Machine-learning estimates for materials that may not exist:

Q: What does ML-r2SCAN give for Nb3Pt6Si2 (Im-3m)?
A: The cohesive energy E_c including the spin-orbit interaction is 6.11 eV/atom.

Task: estimate the ML-r2SCAN result for tetragonal Sc2Rh4ZnGe (P4/mmm).
Answer: interband contribution to ε_2 at 1 eV 44.5

Q: What does ML-r2SCAN+U give for orthorhombic Ba2NiTiO5 (Cmc21)?
A: The Θ_CW is -53 K.

Task: estimate the ML-r2SCAN result for monoclinic Y6InAs2S3 (C2/m).
Answer: interband contribution to ε_2 at 0.75 eV 19.8

Task: estimate the ML-r2SCAN result for the (001) surface of monoclinic Bi2(SO4)3 (C2/c).
Answer: predicted energy gap at the surface 4.88 eV

Q: What does ML-HSE06 give for CsGdSi2O6 (P-3m1)?
A: The largest atomic magnetic moment is 6.9 Bohr magnetons.

Q: What does ML-r2SCAN give for tetragonal TiTa2FeRhSiC3 (P4mm)?
A: The modulus of the electron spin polarization P(E_F) is 0.7 %.

Task: estimate the ML-r2SCAN result for cubic TiGe3Co8Ga4 (Pm-3m).
Answer: mean atomic volume 11.7 Å³ per atom

Task: estimate the ML-r2SCAN result for monoclinic ordered CdSiAs0.5P1.5 (C2) (temperature: 300 K).
Answer: lattice thermal conductivity κ_l in the c direction 10.4 W/m-K

Task: estimate the ML-HSE06 result for orthorhombic CsSrCa3ClO8 (Cmc21).
Answer: sub-gap reflectivity R 0.068

Q: What does ML-r2SCAN give for orthorhombic Ba12TaAl3N7 (Cmmm)?
A: The elastic constant C11 is 59 GPa.

Q: What does ML-r2SCAN give for tetragonal EuIr4S4 (I4/mmm)?
A: The position of the lowest plasmon resonance is 20.7 eV.

Q: What does ML-HSE06 give for V3CrO9 (Pc)?
A: The predicted minimum direct band gap with spin-orbit coupling is 2.86 eV.

Task: estimate the ML-r2SCAN result for orthorhombic AcPtAg (Cmcm).
Answer: interband contribution to ε_2 at 3 eV 11.0

Task: estimate the ML-r2SCAN+rVV10 result for monoclinic Sr2SiSe2S2 (P21/m) (temperature: 300 K).
Answer: 100 × τ_4ph⁻¹/τ_total⁻¹ for heat-carrying modes 17.0

Q: What does ML-r2SCAN give for trigonal Pd2LuSe4 (P32)?
A: The optical reflectivity R at 550 nm is 42.3 %.